Zn8Sc3Ti10V3O40 (space group Pm) by ML-DFT-HSE06 -> predicted band gap 3.63 eV
PoS2 (space group P-3m1) by ML-HSE06+D3 -> predicted band gap 1.03 eV
GdNbO4 (space group I41/amd) by ML-QSGW -> predicted band gap 7.79 eV
LiMn2NbF12 (space group I4/mmm) by ML-DFT-HSE06 -> predicted band gap 3.41 eV
MgOsB4 (space group Pbam) by ML-DFT-HSE06 -> predicted band gap 0.08 eV
NGaO2 (space group R-3m) by ML-DFT-HSE06 -> predicted band gap 3.82 eV
CuMg3Sn2Te8 (space group Imm2) by ML-DFT-HSE06 -> predicted band gap 0.00 eV
C6H15ClN4O2 (space group P1) by ML-DFT-HSE06 -> predicted band gap 6.10 eV